Learned estimates of DFT results for possibly hypothetical materials

We ran ML-r2SCAN+rVV10 on Rh(111) bonded to α-MoB-structured MoB(112) (remark: this method failed a lab check) and found that its interfacial work of separation is 4.86 J/m2.

We ran ML-r2SCAN+rVV10 on Sr(001) bonded to Ti-terminated 211 MAX-structured Ti2SC(0001) (remark: this method failed a lab check) and found that its interfacial work of separation is 1.80 J/m2.

When La(001) bonded to B-terminated aluminium diboride-structured ScB2(11−21) is calculated with ML-r2SCAN+rVV10 (remark: this method failed a lab check), the interfacial work of separation is 3.42 J/m2.

When CoAl(110) bonded to sinoite-structured Si2N2O(010) is calculated with ML-r2SCAN+rVV10 (remark: this method failed a lab check), the interfacial work of separation is 2.19 J/m2.

We ran ML-r2SCAN+rVV10 on Ce(001) bonded to MnP-structured NiSi(210) (remark: this method failed a lab check) and found that its interfacial work of separation is 3.23 J/m2.

When Mg(0001) bonded to SiC(11−20) (4H type) is calculated with ML-r2SCAN+rVV10 (remark: this method failed a lab check), the interfacial work of separation is 2.10 J/m2.

We ran ML-r2SCAN+rVV10 on In(101) bonded to γ-LiAlO2-structured LiAlO2(100) (remark: this method failed a lab check) and found that its interfacial work of separation is 0.36 J/m2.

We ran ML-r2SCAN+rVV10 on Cu(001) bonded to wurtzite-structured BeO(10−10) (remark: this method failed a lab check) and found that its interfacial work of separation is 0.71 J/m2.

When Ag(001) on Al2SiO5(101) (andalusite structure) is calculated with ML-r2SCAN+rVV10 (remark: this method failed a lab check), the interfacial work of separation is 0.60 J/m2.

We ran ML-r2SCAN+rVV10 on Ir(001) bonded to caesium chloride-structured RuSi(110) (remark: this method failed a lab check) and found that its interfacial work of separation is 5.09 J/m2.

We ran ML-r2SCAN+rVV10 on Pd(111) bonded to Sn-terminated 211 MAX-structured Zr2SnC(0001) (remark: this method failed a lab check) and found that its interfacial work of separation is 3.68 J/m2.

When Mo(110) on CaSnO3(001) (orthorhombic perovskite structure) is calculated with ML-r2SCAN+rVV10 (remark: this method failed a lab check), the interfacial work of separation is 3.22 J/m2.

When CuAu(101) bonded to rock salt-structured VC(001) is calculated with ML-r2SCAN+rVV10 (remark: this method failed a lab check), the interfacial work of separation is 1.99 J/m2.

We ran ML-r2SCAN+rVV10 on Sb(0001) bonded to Ca-terminated orthorhombic perovskite-structured CaZrO3(010) (remark: this method failed a lab check) and found that its interfacial work of separation is 0.37 J/m2.

When NiAl(110) bonded to orthorhombic perovskite-structured NaTaO3(120) is calculated with ML-r2SCAN+rVV10 (remark: this method failed a lab check), the interfacial work of separation is 0.80 J/m2.

When Re(0001) bonded to rock salt-structured KCl(001) is calculated with ML-r2SCAN+rVV10 (remark: this method failed a lab check), the interfacial work of separation is 0.43 J/m2.

When TiAl(101) bonded to scheelite-structured CaWO4(001) is calculated with ML-r2SCAN+rVV10 (remark: this method failed a lab check), the interfacial work of separation is 1.38 J/m2.

When Cu3Au(111) bonded to V-terminated 211 MAX-structured V2AlC(0001) is calculated with ML-r2SCAN+rVV10 (remark: this method failed a lab check), the interfacial work of separation is 4.16 J/m2.

When CuZn(110) bonded to zabuyelite-structured Li2CO3(001) is calculated with ML-r2SCAN+rVV10 (remark: this method failed a lab check), the interfacial work of separation is 0.34 J/m2.

When V(110) bonded to olivine-structured BeAl2O4(100) is calculated with ML-r2SCAN+rVV10 (remark: this method failed a lab check), the interfacial work of separation is 2.24 J/m2.

When CuZn(110) bonded to scheelite-structured CaWO4(112) is calculated with ML-r2SCAN+rVV10 (remark: this method failed a lab check), the interfacial work of separation is 0.54 J/m2.

When Sc(0001) bonded to rock salt-structured ZrN(001) is calculated with ML-r2SCAN+rVV10 (remark: this method failed a lab check), the interfacial work of separation is 2.73 J/m2.

We ran ML-r2SCAN+rVV10 on Sr(111) bonded to monoclinic tungsten trioxide-structured WO3(010) (remark: this method failed a lab check) and found that its interfacial work of separation is 2.96 J/m2.

When Zr(0001) bonded to trigonal boria-structured B2O3(01−11) is calculated with ML-r2SCAN+rVV10 (remark: this method failed a lab check), the interfacial work of separation is 1.29 J/m2.

When Cd(0001) bonded to wurtzite-structured GaN(11−20) is calculated with ML-r2SCAN+rVV10 (remark: this method failed a lab check), the interfacial work of separation is 0.96 J/m2.

We ran ML-r2SCAN+rVV10 on Ni(001) bonded to B-terminated CuAl2-structured Mo2B(001) (remark: this method failed a lab check) and found that its interfacial work of separation is 4.93 J/m2.

We ran ML-r2SCAN+rVV10 on RuAl(110) on Ru-ended RuSi(111) (caesium chloride structure) (remark: this method failed a lab check) and found that its interfacial work of separation is 3.84 J/m2.

When NiAl(110) bonded to Al2O3(11−20) (corundum type) is calculated with ML-r2SCAN+rVV10 (remark: this method failed a lab check), the interfacial work of separation is 1.27 J/m2.

We ran ML-r2SCAN+rVV10 on Rh(001) bonded to TaN(11−20) (ε-TaN type) (remark: this method failed a lab check) and found that its interfacial work of separation is 3.38 J/m2.

We ran ML-r2SCAN+rVV10 on NiAl(110) bonded to MoN-terminated δ-MoN-structured MoN(11−20) (remark: this method failed a lab check) and found that its interfacial work of separation is 3.05 J/m2.

We ran ML-r2SCAN+rVV10 on Sc(0001) bonded to N-terminated TaN(10−12) (tungsten carbide type) (remark: this method failed a lab check) and found that its interfacial work of separation is 4.38 J/m2.

When Al(001) bonded to B-type pentoxide-structured Nb2O5(111) is calculated with ML-r2SCAN+rVV10 (remark: this method failed a lab check), the interfacial work of separation is 1.13 J/m2.